Estimated by a model fitted to DFT

alpha-quartz SiO2 [P3221], Hf on the Si site paired with a Na_Si substitution / ML-estimated HSE06 (remark: shallow levels aren't counted) / 0/-1 level, VBM-referenced: 1.79 eV
α-Al2O3 [R-3c], nearest-neighbour configuration of substitutional C on the O site and an interstitial Cu atom / surrogate HSE06 (remark: shallow levels aren't counted) / location of ε(+1/0) above the valence band edge: 3.66 eV
wurtzite GaN, 1NN complex of the Sn-on-Ga substitution with one F atom in place of a host N atom / surrogate HSE06 (remark: shallow levels aren't counted) / +3/+1 charge-state transition energy above the VBM: 1.44 eV
tetragonal SrTiO3, complex of C at an O site and S substituting for O / surrogate HSE06 (remark: shallow levels aren't counted) / energy of the 0/-2 transition above the valence band top: 2.98 eV
monoclinic ZrO2 [P21/c], Hf substituting for Zr beside an As_O substitution / ML-estimated HSE06 (remark: shallow levels aren't counted) / thermodynamic +7/+5 level above the valence band: 0.89 eV
4H-SiC, O_C substitution beside Cl substituting for C / surrogate HSE06 (remark: shallow levels aren't counted) / transition level above valence band (+1/0): 2.56 eV
β-Ga2O3, Ba on Ga's site next to Hf on Ga's site / ML-predicted HSE06 (remark: shallow levels aren't counted) / transition level above valence band (+1/0): 0.94 eV
wurtzite AlN, Fe_Al-Mg_Al pair / surrogate HSE06 (remark: shallow levels aren't counted) / 0/-1 level, VBM-referenced: 1.09 eV